Surrogate-model predictions for real and hypothetical materials (not simulated directly).

[ML-r2SCAN meta-GGA] Cu3VSe2S2 (Cmm2): hole polaron binding = 3.6 meV
[ML-r2SCAN meta-GGA] KMoSe2 (P63/mmc): hole polaron binding = 22.6 meV
[ML-r2SCAN meta-GGA] ordered Cd0.5Zn0.5S (I-42d): hole polaron binding = 46 meV
[ML-r2SCAN meta-GGA] clinopyroxene CaNiGe2O6: hole polaron binding = 320 meV